Source of all values: a machine-learned model estimating the named method's output, not calculations or measurements. Some random noise has been added.

The impurity-modified work of separation for Cr(110) on VSi-terminated A15-structured V3Si(001) with C at a dose of 1.3e15 cm^-2 between them (remark: not checked against measurements), according to estimated DFT-r2SCAN, is about 4.1 J m-2.
Result for Nb(110)/BaO-terminated cubic perovskite-structured BaTiO3(001) with 6.3 atoms of B per square nanometre between film and substrate (remark: not checked against measurements), estimated DFT-r2SCAN level, work of separation after relaxation: 1.1 J m-2.
Modelling an overlayer of Au(111) on FeSi-structured RhSi(001) with 11.9 atoms/nm² of H at the buried interface (remark: this method has passed no lab check, and failed one on pairs that react) with estimated r²SCAN+rVV10, one finds that the film-substrate work of separation (including relaxation, with the impurity remaining on the surface where it is more stable) is about 0.9 J m-2.
Here the relaxed separation energy per unit area for Au(001) bonded to β-YF3-structured YF3(111) with Al impurities at 4.2e14 cm⁻² in between (remark: not checked against measurements) is given by estimated DFT-r2SCAN as about 0.75 J m-2.
For reference, the estimated DFT-r2SCAN interfacial work of separation for niobium monoxide-structured NbO(110) covered first with 0.40 ML of Cl and then with Ti(0001) (remark: not checked against measurements) is 1.71 J m-2.
